Surrogate-model predictions

estimated HSE predicts that Mn migration by the interstitial mechanism in GaN (P63mc) (wurtzite, charge +3) has a migration barrier of 1.34 eV.
estimated r²SCAN predicts that Hᵢ migration in ZnO (-1 charge state) has a migration barrier of 1.04 eV.